| formula | space group | method | remark | r2SCAN band gap with spin-orbit coupling [eV] |
|---|---|---|---|---|
| TbTl2AgSn2S8 | P2_1/c, No. 14 | ML-r2SCAN+SOC | 4f levels left out | 1.1 |
| AcSeCl | Pnma, No. 62 | ML-r2SCAN+SOC | - | 2.3 |
| KLiScRhO4 | I-4, No. 82 | ML-r2SCAN+SOC | - | 1.5 |
| PtGe11O24 | C2, No. 5 | ML-r2SCAN+SOC | - | 2.3 |